Calculated results with some random noise added

{"compound": "m-HfO2", "system": "Y on Hf's site next to interstitial F", "method": "approximate HSE06", "remark": "Y_Hf–F_i(0) can rearrange into a lower defect; the host may rearrange around Y_Hf–F_i(0); Y_Hf–F_i can rearrange into a lower defect; F_i(+1) can rearrange into a lower defect; F_i can rearrange into a lower defect", "energy released by the reaction Y_Hf(-1) + F_i(+1) → Y_Hf–F_i(0) [eV]": 1.36}
{"compound": "h-BN", "space_group": "P63/mmc", "system": "nearest-neighbor pair of N replacing a B atom and N substituting for B", "method": "approximate HSE06", "remark": "N_B(+2) may not be converged", "binding energy with the Fermi level at the valence band's top [eV]": -1.5}
{"compound": "crystalline InGaZnO4, with Ga and Zn ordered in rows", "system": "Zn_Ga substitutional defect and N on the O sublattice on neighbouring sites", "method": "approximate HSE06", "remark": "the host may rearrange around N_O–Zn_Ga(+4); N_O–Zn_Ga(+4) may not be converged; N_O(+4) may not be converged", "charge-conserving binding energy for N_O(+4) + Zn_Ga(0) → N_O–Zn_Ga(+4) [eV]": 1.43}
{"compound": "3C-SiC", "system": "vacancy on the Si sublattice adjacent to the Si vacancy", "method": "approximate HSE06", "remark": "v_Si–v_Si(-2) can rearrange into a lower defect; v_Si can rearrange into a lower defect", "complex binding energy for total charge -2 [eV]": -0.78}